Machine-learning estimates, not calculations

Within ML-estimated HSE06, the Nb_Zr–W_Zr center in monoclinic O₂Zr (remark: shallow levels aren't counted) is found to have a (+1/0) donor level above the valence band of 3.78 eV.
The Sn_In–Sr_In center in CuAu-I ordered In₀.₅Ga₀.₅As (modeled as an ordered alloy) was studied in surrogate HSE06, where its binding energy of the complex (Fermi energy at the valence band edge, positive = bound) equals 0.27 eV.
Within ML-estimated HSE06, the C_N–Ga_Si center in sinoite (N₂OSi₂) is found to have a binding energy of the complex (Fermi energy at mid-gap, positive = bound) of -0.68 eV.
Within ML-HSE06, the P_N–Mnᵢ center in α-GaN is found to have a binding energy of the complex (Fermi energy at mid-gap, positive = bound) of 0.33 eV.
Within ML-HSE06, the Li_Zn–Mn_Zn center in zinc blende SeZn (remark: shallow levels aren't counted) is found to have a (-1/-2) double acceptor level above the valence band of 2.38 eV.
The Al_Cd–Cl_Te center in zinc blende CdTe in F4̄3m was studied in estimated HSE06 (remark: shallow levels aren't counted), where its (+2/0) transition level above the valence band equals 1.37 eV.
Within ML-estimated HSE06, the Si_B–Mnᵢ center in hexagonal BN is found to have a binding energy of the complex (Si_B⁻¹ + Mnᵢ⁰ → (Si_B–Mnᵢ)⁻¹, positive = bound) of 1.35 eV.
Within surrogate HSE06, the Co_Si–Cᵢ center in diamond cubic Si in Fd3̄m (remark: shallow levels aren't counted) is found to have a (+1/0) donor level above the valence band of 0.3 eV.
The Be_C–Sb_C center in diamond (C) was studied in ML-HSE06, where its binding energy of the complex (Be_C⁰ + Sb_C⁺¹ → (Be_C–Sb_C)⁺¹, positive = bound) equals 4.53 eV.
The Sn_Hf–Niᵢ center in monoclinic HfO₂ in P2₁/c was studied in ML-HSE06, where its binding energy of the complex (neutral defects, positive = bound) equals 0.39 eV.
Within surrogate HSE06, the Cd_Si–V_Si center in β-N₄Si₃ in P6₃/m (remark: shallow levels aren't counted) is found to have a (-2/-3) triple acceptor level above the valence band of 2.58 eV.
Within surrogate HSE06, the C_O–Fe_Al center in α-Al₂O₃ (remark: shallow levels aren't counted) is found to have a (-1/-2) double acceptor level above the valence band of 5.33 eV.
Within ML-HSE06, Be on Sr's site next to Zr on Sr's site in tetragonal SrTiO3 in I4/mcm is found to have a binding energy of the complex (Be_Sr⁰ + Zr_Sr⁰ → (Be_Sr–Zr_Sr)⁰, positive = bound) of 0.15 eV.
Within ML-estimated HSE06, the O_In–Zr_In center in bixbyite In₂O₃ (remark: shallow levels aren't counted) is found to have a (+2/+1) double donor level below the conduction band of 0.82 eV.
The Si_Zr–Oᵢ center in monoclinic ordered Hf₀.₅Zr₀.₅O₂ in Pc (modeled as an ordered alloy) was studied in ML-predicted HSE06 (remark: shallow levels aren't counted), where its (+1/0) donor level above the valence band equals 1.13 eV.
The As_Si–B_Si center in alpha-quartz O₂Si was studied in ML-estimated HSE06, where its binding energy of the complex (neutral defects, positive = bound) equals 3.99 eV.